Properties predicted by machine learning for possibly hypothetical materials (not first-principles results).

| crystal | space group | case | functional | result |
|---|---|---|---|---|
| KICl4 | I4/mcm | - | ML-r2SCAN+rVV10 | electron DOS effective mass 2.27 m_e |
| orthorhombic GaIn<sub>6</sub>Mg<sub>5</sub> | Immm | - | ML-r2SCAN | formation enthalpy with spin-orbit coupling -0.10 eV per atom |
| MnScGaS4 | Pnma | at 300 K | ML-r2SCAN | κ<sub>ph</sub> with boundary scattering for 100 nm grains 1.95 W m-1 K-1 |
| LaYRhMg4Si2 | P4/nmm | - | ML-r2SCAN | net magnetization 0.000 μB per atom |
| monoclinic Al<sub>2</sub>KMg<sub>2</sub>SbSe<sub>4</sub> | C2 | - | ML-r2SCAN+rVV10 | predicted min. direct gap 2.38 eV |
| RbPbMnBr5 | P-1 | - | ML-r2SCAN+U+rVV10 | predicted direct-gap volume deformation potential a<sub>V</sub> 0.83 eV |
| TiRu4Sn3 | I4/mmm | - | ML-r2SCAN | DOS at the Fermi level (SOC included) 0.160 per eV per atom |
| trigonal Br<sub>18</sub>Fr<sub>3</sub>Nb<sub>2</sub>Rb<sub>3</sub>Tl<sub>2</sub> | P-3m1 | - | ML-r2SCAN+rVV10 | theoretical density 4.73 g/cm3 |
| Ba4Tl4N | I4/mmm | - | ML-r2SCAN | elastic stiffness constant C<sub>33</sub> 49 GPa |
| monoclinic CrP<sub>2</sub>Se<sub>6</sub>Tl | P2<sub>1</sub>/c | - | ML-r2SCAN | VB1–VB2 splitting in the spin channel of the VBM 0.008 eV |
| hexagonal AgLaSn | P6<sub>3</sub>mc | - | ML-r2SCAN | elastic stiffness constant C<sub>44</sub> 44.7 GPa |
| monoclinic Ag<sub>6</sub>CuF<sub>8</sub> | C2/m | - | ML-r2SCAN shifted to the HSE06 gap | predicted absorption onset energy minus bandgap 0.667 eV |